Properties predicted by machine learning for known or invented materials:

[ML-r2SCAN meta-GGA] film of Ti3Zn on amorphous HfSiO4 (remark: a learned potential made the glass; this method failed a lab check): gate electrode EWF = 3.96 eV
[ML-r2SCAN meta-GGA] Ru3Mo on amorphous ZrO2 (remark: a learned potential made the glass; this method failed a lab check): gate electrode EWF = 4.36 eV
[ML-r2SCAN meta-GGA] film of largely disordered TiZn on amorphous ZrO2, with 2 interfacial O atoms per nm² (remark: a learned potential made the glass; this method failed a lab check): gate electrode EWF = 3.70 eV
[ML-r2SCAN meta-GGA] film of Tc3Co on amorphous SiO2 (remark: a learned potential made the glass; this method failed a lab check): gate electrode EWF = 4.24 eV
[ML-r2SCAN meta-GGA] WTi on amorphous HfSiO4 (remark: a learned potential made the glass; this method failed a lab check): gate electrode EWF = 4.00 eV
[ML-r2SCAN meta-GGA] film of largely disordered Sr on amorphous Al2O3 (remark: a learned potential made the glass; this method failed a lab check): gate electrode EWF = 3.17 eV
[ML-r2SCAN meta-GGA] crystalline NbZrC2 on amorphous Al2O3 (remark: a learned potential made the glass; this method failed a lab check): gate electrode EWF = 3.92 eV
[ML-r2SCAN meta-GGA] Ga3Hf on amorphous HfSiO4 (remark: a learned potential made the glass; this method failed a lab check): gate electrode EWF = 4.21 eV
[ML-r2SCAN meta-GGA] film of crystalline MoWC2 on amorphous Al2O3 (remark: a learned potential made the glass; this method failed a lab check): gate electrode EWF = 4.19 eV
[ML-r2SCAN meta-GGA] film of Sn3Tl on amorphous Al2O3 (remark: a learned potential made the glass; this method failed a lab check): gate electrode EWF = 4.09 eV
[ML-r2SCAN meta-GGA] film of Sr3Ru on amorphous HfO2 (remark: a learned potential made the glass; this method failed a lab check): gate electrode EWF = 3.23 eV
[ML-r2SCAN meta-GGA] La3Ti on amorphous ZrO2 (remark: a learned potential made the glass; this method failed a lab check): gate electrode EWF = 3.58 eV
[ML-r2SCAN meta-GGA] film of ZnRe on amorphous SiO2 (remark: a learned potential made the glass; this method failed a lab check): gate electrode EWF = 3.92 eV
[ML-r2SCAN meta-GGA] film of largely disordered Ti3Zr on amorphous ZrO2 (remark: a learned potential made the glass; this method failed a lab check): gate electrode EWF = 3.59 eV
[ML-r2SCAN meta-GGA] film of largely disordered Nb3Rh on amorphous Al2O3, with 4.5 interfacial O atoms per nm² (remark: a learned potential made the glass; this method failed a lab check): gate electrode EWF = 4.21 eV
[ML-r2SCAN meta-GGA] Ta3Ir on amorphous Al2O3 with 2 O/nm² between them (remark: a learned potential made the glass; this method failed a lab check): gate electrode EWF = 4.06 eV
[ML-r2SCAN meta-GGA] film of TcZr on amorphous ZrO2, with 2 interfacial O atoms per nm² (remark: a learned potential made the glass; this method failed a lab check): gate electrode EWF = 3.74 eV
[ML-r2SCAN meta-GGA] film of Pt3Sc on amorphous ZrO2 (remark: a learned potential made the glass; this method failed a lab check): gate electrode EWF = 4.48 eV
[ML-r2SCAN meta-GGA] crystalline HfWC2 on amorphous ZrO2 (remark: a learned potential made the glass; this method failed a lab check): gate electrode EWF = 3.90 eV
[ML-r2SCAN meta-GGA] film of Ti3Ru on amorphous HfO2, with 7 interfacial O atoms per nm² (remark: a learned potential made the glass; this method failed a lab check): gate electrode EWF = 3.65 eV
[ML-r2SCAN meta-GGA] film of crystalline Ir3Ni on amorphous HfO2, with 4.5 interfacial O atoms per nm² (remark: a learned potential made the glass; this method failed a lab check): gate electrode EWF = 5.55 eV
[ML-r2SCAN meta-GGA] film of Ag3Hf on amorphous HfSiO4 (remark: a learned potential made the glass; this method failed a lab check): gate electrode EWF = 4.03 eV
[ML-r2SCAN meta-GGA] film of HfPt on amorphous Al2O3 (remark: a learned potential made the glass; this method failed a lab check): gate electrode EWF = 3.93 eV
[ML-r2SCAN meta-GGA] film of Zn3Hf on amorphous ZrO2 (remark: a learned potential made the glass; this method failed a lab check): gate electrode EWF = 3.81 eV